{"formula": "C11H11IS4", "sg": "P-1", "xc": "ML-r2SCAN+rVV10", "effective mass (holes) [m_0]": 5.8}
{"formula": "orthorhombic LaCrO3(110)/cubic BaS(100)", "xc": "ML-r2SCAN+rVV10", "remark": "this method failed a lab check", "work of separation per unit area [J m-2]": 0.84}
{"formula": "VInO4", "sg": "Cmcm", "case": "(011) face", "xc": "an ML model of the study of adsorption in HSE06 (starting from r2SCAN's structures)", "HSE06 ΔE_ads(H) [eV]": -0.34}
{"formula": "TiO2-Bi2O3-La2O3-PbO glass (molar ratio 54:11.7:11:23.3)", "xc": "ML-r2SCAN", "remark": "a learned potential made the glass", "zero-frequency dielectric constant": 26.2}